| formula | symmetry | system | functional | remark | result |
|---|---|---|---|---|---|
| monoclinic MgW2O7 | P21/c | (011) surface | ML-r2SCAN+rVV10 | - | ionization potential 8.48 eV |
| cubic Lu3BiS6 | Ia-3 | Ce_Lu center | an ML model of the study of a defect (r2SCAN, against HSE06's band edges) | further charges may be stable | ΔHf of the defect at EF = E_VBM + Eg/2 in its most favorable growth limit 0.34 eV |
| amorphous strontium germanium aluminum oxynitride (Sr0.44Ge0.35Al0.21O1.058N0.265) | - | - | ML-HSE06 | a learned potential made the glass | predicted E_gap (incl. tail states) 3.71 eV |
| amorphous Hf71Al20Ir9 oxide | - | - | ML-r2SCAN with HSE06's shift | a learned potential made the glass; this method failed a lab check | predicted Tauc bandgap Eg 4.55 eV |